Mg2Sn3 (Immm) | ML-DFT-r2SCAN | heat of formation: 0.02 eV per atom
Np2Cu (P6_3/mmc) | ML-DFT-r2SCAN | heat of formation: 0.06 eV per atom
Ba4Er6O13 (Iba2) | ML-DFT-r2SCAN | heat of formation: -3.54 eV per atom
V2SiNi2Se9 (I4_1md) | ML-r2SCAN+rVV10 | heat of formation: -0.53 eV per atom
Co2RuO5 (P2_1/c) | ML-r2SCAN+rVV10 | heat of formation: -1.22 eV per atom
Sr2ScTi (P2) | ML-DFT-r2SCAN | heat of formation: 0.18 eV per atom
Si3Pd2Zn7 (R-3m) | ML-DFT-r2SCAN | heat of formation: -0.11 eV per atom
Li3I2Cl (Cmc2_1) | ML-r2SCAN+rVV10 | heat of formation: -1.61 eV per atom
H4C2I2N4O (P-43m) | ML-r2SCAN+rVV10 | heat of formation: -0.06 eV per atom
LiTl2VCrO2F6 (C2/m) | ML-r2SCAN+U | heat of formation: -2.64 eV per atom
Sr2RhGa7 (Pmm2) | ML-DFT-r2SCAN | heat of formation: -0.52 eV per atom
CdCAsP (I2_12_12_1) | ML-DFT-HSE06 | heat of formation: 0.16 eV per atom
Hg2NiO3 (P-1) | ML-DFT-r2SCAN | heat of formation: -0.63 eV per atom
ordered Y2Te2.625Se0.375 (P2/m) | ML-r2SCAN+rVV10 | heat of formation: -1.71 eV per atom
SmSeI (P4/nmm) | ML-r2SCAN+rVV10 | heat of formation: -1.97 eV per atom
Sn5Ca6 (R-3m) | ML-DFT-r2SCAN | heat of formation: -0.70 eV per atom
La4ScO4I (Pc) | ML-DFT-r2SCAN | heat of formation: -2.78 eV per atom
Sr3Y2In (P-1) | ML-DFT-r2SCAN | heat of formation: -0.13 eV per atom
ordered K0.5Li0.5SH (C2/m) | ML-r2SCAN+rVV10 | heat of formation: -0.88 eV per atom
LiZn2Rh (Pm) | ML-DFT-r2SCAN | heat of formation: -0.36 eV per atom
K2Pd2Sn (R-3m) | ML-r2SCAN+rVV10 | heat of formation: -0.26 eV per atom
Pt5GaAs (P4/mmm) | ML-DFT-r2SCAN | heat of formation: -0.40 eV per atom
Sc9HfRu2 (P4/mmm) | ML-DFT-r2SCAN | heat of formation: -0.16 eV per atom
Mg2Zn6In2GaF (Cm) | ML-DFT-r2SCAN | heat of formation: -0.33 eV per atom
MnFeCu12F24 (Pc) | ML-r2SCAN+U | heat of formation: -1.82 eV per atom
ordered KLi2Sb0.5As0.5 (R-3m) | ML-r2SCAN+rVV10 | heat of formation: -0.69 eV per atom
BaLa3GeC2 (Cmcm) | ML-DFT-r2SCAN | heat of formation: -0.36 eV per atom
Hf2YAl3 (P63/mmc) | ML-DFT-r2SCAN | heat of formation: -0.45 eV per atom
In3Ga4Al2 (P-1) | ML-DFT-r2SCAN | heat of formation: 0.09 eV per atom
Y6AgSn3Ge5Te9 (Pmm2) | ML-r2SCAN+rVV10 | heat of formation: -0.95 eV per atom
Fe7GaIn4 (C2/m) | ML-DFT-r2SCAN | heat of formation: 0.06 eV per atom
BaPdAsO6 (P312) | ML-DFT-r2SCAN | heat of formation: -1.45 eV per atom